Estimated by a model fitted to DFT

CuZn (110) bonded to rock salt-type TiC (110) | ML-predicted r2SCAN+rVV10 (remark: this method has passed no lab check, and failed one on pairs that react) | work of separation W_sep 3.31 J m⁻²
Cc Cu2SiSe3 (010)/Pnma MoO3 (100) interface | ML-predicted r2SCAN+rVV10 | work of separation W_sep 0.66 J m⁻²